Crystal	Symmetry	System	Functional	Vacuum work function [eV]
ErCo2Ge2	I4/mmm	(103) surface	ML-r²SCAN	4.30